1. Mg$_{14}$HfCu (No. 38): ML-r²SCAN bulk modulus B$_{0}$ 44.5 GPa
2. copper containing dissolved calcium at 750 kelvin: ML-r²SCAN ΔG$_{seg}$ (bulk → GB) -1.34 eV
3. amorphous InSeS (atomic ratio In:Se:S = 32:31:37): ML-r²SCAN+rVV10 (remark: a learned potential made the glass) volumetric mass density 4.65 g/cm³
4. amorphous C:H (93 at.% C and 7 at.% H, 2.745 g/cm3): ML-r²SCAN+rVV10 (remark: a learned potential made the glass) Young's modulus E 517 GPa
5. amorphous As87Ti13 oxynitride with 27% N: an ML model of a learned potential volumetric mass density 4.06 g/cm³
6. Ag$_{2}$CdSiTe$_{3}$Se (No. 1), temperature: 300: ML-r²SCAN+rVV10 lattice contribution to the thermal conductivity at 300 K (directional average, single isotope per element, r2SCAN + BTE) 0.54 W/(m·K)
7. (010) NbZnGa surface (No. 38): ML-r²SCAN surface energy γ 1.84 J m⁻²
8. MgS$_{1-x}$Te$_{x}$ (x = 0.1875)/ZnS$_{1-x}$Te$_{x}$ (x = 0.3125) on InP(001): ML-HSE06 + SOC (remark: this method failed a lab check) hole barrier from MgS$_{0.8125}$Te$_{0.1875}$ into ZnS$_{0.6875}$Te$_{0.3125}$ -0.96 eV